Machine-learning estimates, not calculations

formula, method, remark, work of separation (WoS) [J m-2]
Cmcm SrSn(111) on Im-3m Ta(110), ML-predicted r2SCAN+rVV10, -, 2.14
HgF₂(110) [Fm3̄m]/K₂Te(110) [Fm3̄m], ML-predicted r2SCAN+rVV10, -, 1.46
CuAl(001) [C2/m]/MoN(101̄0) [P6₃mc], ML-predicted r2SCAN+rVV10, -, 2.95
Na₃OCl(110) [Pm3̄m]/HfO₂(100) [P4₂/nmc], ML-predicted r2SCAN+rVV10, -, 1.64
RuSb₂(010) [Pnnm]/SnSe₂(0001) [P3̄m1], ML-predicted r2SCAN+rVV10, -, 0.44
Cu₂O(110) [Pn3̄m]/KBiS₂(101̄4) [R3̄m], ML-predicted r2SCAN+rVV10, -, 1.34
V₃B₄(001) [Immm]/RbAgO(110) [I4/mmm], ML-predicted r2SCAN+rVV10, this method failed a lab check: work of separation, 2.38
Ti₅Al₂C₃(0001) [R3̄m]/InSe(0001) [P6₃/mmc], ML-predicted r2SCAN+rVV10, this method failed a lab check: work of separation, 2.37
Zr₅Ge₃(0001) [P6₃/mcm]/NdGa₂(0001) [P6/mmm], ML-predicted r2SCAN+rVV10, -, 2.84
Hf₅Te₄(110) [I4/m]/ZrO₂(110) [Fm3̄m], ML-predicted r2SCAN+rVV10, this method failed a lab check: work of separation, 1.23
Ca(111) [Fm3̄m]/SrPd₅(101̄0) [P6/mmm], ML-predicted r2SCAN+rVV10, -, 3.59
TiRu(100) [Pm3̄m]/ZrCl₂(0001) [R3m], ML-predicted r2SCAN+rVV10, this method failed a lab check: work of separation, 0.65